Estimated by a model fitted to DFT

We ran ML-estimated r²SCAN+rVV10 on YI<sub>3</sub>(0001) (R-3) covered by LaGa<sub>2</sub>(0001) (P6/mmm) (remark: this method failed a lab check: work of separation) and found that its separation work is 1 J m⁻².

When P6/mmm LaGa2(0001) on Fm-3m Cs2PtCl6(100) is calculated with ML-estimated r²SCAN+rVV10 (remark: this method failed a lab check: work of separation), the separation work is 2 J m⁻².

We ran ML-estimated r²SCAN+rVV10 on P63/mmc Re(0001) on P4/mmm MnAl(001) and found that its separation work is 4.6 J m⁻².

We ran ML-estimated r²SCAN+rVV10 on P4/mmm FePd(001) on P4/nmm LiOH(001) (remark: this method failed a lab check: work of separation) and found that its separation work is 0.6 J m⁻².

When TiO<sub>2</sub>(101) (P4<sub>2</sub>/mnm) covered by AgInSe<sub>2</sub>(110) (I-42d) is calculated with ML-estimated r²SCAN+rVV10, the separation work is 0.4 J m⁻².

We ran ML-estimated r²SCAN+rVV10 on YSi<sub>2</sub>(10-11) (P6/mmm) covered by Ta(110) (Im-3m) and found that its separation work is 3.7 J m⁻².

We ran ML-estimated r²SCAN+rVV10 on InAs(110) (F-43m) covered by PaIr<sub>3</sub>(100) (Pm-3m) (remark: this method failed a lab check: work of separation) and found that its separation work is 2.9 J m⁻².

We ran ML-estimated r²SCAN+rVV10 on a film of body-centered tetragonal In(001) on hexagonal BaNiO3(11-20) (remark: this method failed a lab check: work of separation) and found that its separation work is 1.4 J m⁻².

We ran ML-estimated r²SCAN+rVV10 on BiOCl(001) (P4/nmm) covered by InP(100) (F-43m) and found that its separation work is 0.2 J m⁻².

When Pnma SrIn2O4(001) on I4/mmm Ba2ZrS4(001) is calculated with ML-estimated r²SCAN+rVV10, the separation work is 1 J m⁻².

We ran ML-estimated r²SCAN+rVV10 on Ag<sub>2</sub>BaS<sub>2</sub>(0001) (P-3m1) covered by Cr(100) (Im-3m) (remark: this method failed a lab check: work of separation) and found that its separation work is 1.8 J m⁻².

We ran ML-estimated r²SCAN+rVV10 on TiB<sub>2</sub>(10-12) (P6/mmm) covered by Fe<sub>3</sub>Al<sub>2</sub>Si<sub>4</sub>(010) (Cmcm) and found that its separation work is 3.4 J m⁻².

When SiC(110) (F-43m) covered by Nb<sub>2</sub>GaC(0001) (P6<sub>3</sub>/mmc) is calculated with ML-estimated r²SCAN+rVV10 (remark: this method failed a lab check: work of separation), the separation work is 4.3 J m⁻².

When P-3m1 Ag2F(01-11) on I41/amd Sn(100) is calculated with ML-estimated r²SCAN+rVV10, the separation work is 1.2 J m⁻².

We ran ML-estimated r²SCAN+rVV10 on the rock salt-structured ZrN(110)–W(110) interface (remark: this method has passed no lab check, and failed one on pairs that react) and found that its ideal work of separation (W<sub>sep</sub>) is 4.1 J m⁻².

We ran ML-estimated r²SCAN+rVV10 on SnSe<sub>2</sub>(0001) (P-3m1) covered by Li<sub>3</sub>P(10-10) (P6<sub>3</sub>/mmc) and found that its separation work is 0.4 J m⁻².